{"formula": "BaLu₂S₄", "sg": "Pnma, no. 62", "case": "S vacancy, in the growth limit that most favours this defect", "xc": "ML-r2SCAN+rVV10 with HSE06 band edges", "remark": "further charges may be stable", "defect formation energy with EF halfway between the VBM and CBM [eV]": -0.31}